Estimates for ideal, clean interfaces

Calculations on the Fe(110)–N-terminated MoN(11−20) (δ-MoN type) interface with ML-estimated r²SCAN+rVV10 (remark: this method has passed no lab check, and failed one on pairs that react) yield an interface separation energy of 2.64 J/m2.
With ML-estimated r²SCAN+rVV10, we obtain for a Pd(100) [Fm-3m]/ScSi(111) [Cmcm] junction a work of separation per unit area of 4.29 J/m2.
Calculations on an YSi2(001) [I4_1/amd]/BaHCl(001) [P4/nmm] junction with ML-estimated r²SCAN+rVV10 (remark: this method failed a lab check: work of separation) yield a work of separation per unit area of 0.36 J/m2.
Calculations on a HoMg(110) [Pm-3m]/Ir2Si(010) [Pnma] junction with ML-estimated r²SCAN+rVV10 yield a work of separation per unit area of 3.92 J/m2.
Calculations on Fm-3m Pt(100) on I-42d MgSiAs2(110) with ML-estimated r²SCAN+rVV10 (remark: this method failed a lab check: work of separation) yield a work of separation per unit area of 3.55 J/m2.
With ML-estimated r²SCAN+rVV10, we obtain for a Rh(111) [Fm-3m]/Ba2ZrO4(001) [I4/mmm] junction (remark: this method failed a lab check: work of separation) a work of separation per unit area of 1.1 J/m2.
Calculations on a KErTe2(10-14) [R-3m]/LaCrO3(001) [Pnma] junction with ML-estimated r²SCAN+rVV10 yield a work of separation per unit area of 1.01 J/m2.
Calculations on Pnma TiB(001) on P4/mmm CuAu(001) with ML-estimated r²SCAN+rVV10 yield a work of separation per unit area of 4.06 J/m2.
Calculations on the Al3Sc(111)–B-terminated ZrB2(0001) (aluminium diboride type) interface with ML-estimated r²SCAN+rVV10 (remark: this method has passed no lab check, and failed one on pairs that react) yield an interface separation energy of 3.94 J/m2.
With ML-estimated r²SCAN+rVV10, we obtain for a TaB(111) [Cmcm]/MoP(10-10) [P-6m2] junction a work of separation per unit area of 3.57 J/m2.
With ML-estimated r²SCAN+rVV10, we obtain for a Ta2N(0001) [P-31m]/Ni3C(10-14) [R-3c] junction a work of separation per unit area of 5.67 J/m2.
With ML-estimated r²SCAN+rVV10, we obtain for Pmmn RuB2(100) on I4/mmm NbPd3(001) a work of separation per unit area of 4.45 J/m2.
Calculations on a Zr3O(0001) [R-3c]/TiIr3(111) [Pm-3m] junction with ML-estimated r²SCAN+rVV10 yield a work of separation per unit area of 5.44 J/m2.
With ML-estimated r²SCAN+rVV10, we obtain for F-43m BeTe(110) on Pnma SrIn2O4(100) a work of separation per unit area of 1.18 J/m2.
Calculations on Pn-3m Cu2O(110) on P63/mmc WSe2(0001) with ML-estimated r²SCAN+rVV10 yield a work of separation per unit area of 0.83 J/m2.
With ML-estimated r²SCAN+rVV10, we obtain for Cmcm Hf3AlN(010) on P-62m Pd2Si(0001) a work of separation per unit area of 4.33 J/m2.